{"compound": "molybdenum ditelluride", "space_group": "P63/mmc", "system": "substitutional Tc impurity at the Mo site (Tc_Mo), growth conditions giving the lowest defect formation energy", "method": "ML-r²SCAN+rVV10 with HSE06 band edges", "remark": "further charges may be stable", "formation energy with Fermi level in mid gap [eV]": 0.7}